Estimates from a network trained on simulations for possibly hypothetical materials (not first-principles results)

Be1 Ge2 Na2 O6 in No. 63 by ML-r2SCAN => electron effective mass 0.46 m_e
amorphous Al53Si20B15Hf12 oxide by ML-r2SCAN+rVV10 (remark: a learned potential made the glass) => Young's modulus 111 GPa
O3 Ra1 Re1 in No. 194 by ML-r2SCAN => shear modulus 66 GPa
As1 S1 Sn4 Te2 in No. 10 by ML-r2SCAN+rVV10 => bulk modulus 56 GPa
K2 Mo4 Se9 Te2 in No. 127 by ML-r2SCAN+rVV10 => hole mass 1.91 m_e
SrVF6 in C2/m by ML-HSE06 => predicted band gap 3.24 eV
Cs2HgSnTe4 in I-42m by ML-GW (G₀W₀@r2SCAN) => predicted band gap 1.75 eV
Er1 F6 Rb3 in No. 225 by ML-r2SCAN+rVV10 => electron effective mass 0.55 m_e
1L MoSi2N4 in contact with AuAl2(111) by ML-r2SCAN+rVV10 with HSE06 band edges (remark: this method failed a lab check) => electron barrier 0.35 eV
Mo3 S10 Sb1 Sc1 in No. 198 by ML-HSE06 => predicted band gap 1.64 eV
Ta(110)/GaPO4(01−12) stack by ML-r2SCAN+rVV10 with HSE06 band edges => electron barrier 2.31 eV
C16H16NO2Ru in No. 2 by ML-r2SCAN+U (remark: without LO-TO splitting) => highest zone-center phonon 3111 cm-1